Crystal	Space group	Theory	Predicted energy gap [eV]
cubic Tl2SiCl6	Fm-3m, no. 225	ML-GW (G0W0@r2SCAN)	5.23